crystal, space group, case, method, remark, result
Zn5Te4S, "Imm2, orthorhombic", "interstitial H, under the most favorable growth conditions for the defect", ML-r2SCAN+rVV10 with HSE06 band edges, further charges may be stable, E_form (E_F at midgap) 1.89 eV
P21/c La2Si2O7(011) on Immm RbO(001), -, -, ML-r2SCAN+rVV10 with HSE06 band edges, -, E_v(La2Si2O7) - E_v(RbO) -2.10 eV
Pb(001)–YF3(010) interface, -, -, ML-r2SCAN+rVV10 with HSE06 band edges, -, n-type Schottky barrier 3.46 eV
glassy Ti0.64W0.21Al0.15O2.13, -, -, ML-r2SCAN with HSE06's shift, a learned potential made the glass; this method failed a lab check, predicted Tauc band gap 4.02 eV
Mo3Sc gate electrode on a-Al2O3, -, -, ML-r2SCAN, a learned potential made the glass, W_sep (unrelaxed) 3.25 J m⁻²
cesium cerium bromide CsCeBr4, "P-1, triclinic", -, ML-HSE06, -, predicted energy gap 4.19 eV
ZnSi3As2Os3, "P-3m1, trigonal", Si-site P, ML-HSE06, further charges may be stable, (+1/0) charge transition level above the VBM 1.00 eV
C7H6FSO5, "P-1, triclinic", -, ML-r2SCAN+rVV10, -, predicted energy gap 3.63 eV
Cs2TeF6, P63mc, F vacancy, ML-r2SCAN with HSE06 band edges, further charges may be stable, (0/-1) charge transition level above the VBM 3.92 eV
glassy Ta0.48Zr0.34Al0.18O2.15, -, -, ML-r2SCAN+rVV10, a learned potential made the glass, Young's modulus E 112 GPa
zinc tin sulfide Zn2SnS4, "I-42m, tetragonal", "diffusion of interstitial S, path: the easiest", ML-HSE06 on a learned potential's paths, -, migration energy 0.79 eV
aluminum chromium oxide AlCrO2, "R-3m, rhombohedral", -, ML-r2SCAN, -, predicted energy gap 0.00 eV
C14H14N4O3, P-1, -, ML-r2SCAN, -, static ε_r 4.26
C (carbon), "P63/mmc, hexagonal", V in dilute solid solution, ML-r2SCAN+rVV10, -, enthalpy of solution from the pure element 4.45 eV
LaZr2Al3FeGe2Ru, "Cmmm, orthorhombic", -, ML-r2SCAN, -, predicted energy gap 0.00 eV
"crystalline Ag3Ti gate electrode on a-HfO2, with 7 interfacial O atoms per nm²", -, -, ML-r2SCAN, a learned potential made the glass; this method failed a lab check, effective metal work function 4.61 eV